## C$_6$H$_{10}$SmN$_3$O$_{11}$P$_2$ (space group C2/c)
ML-HSE06 results
remark: 4f levels left out
estimated band gap E$_g$: 5.12 eV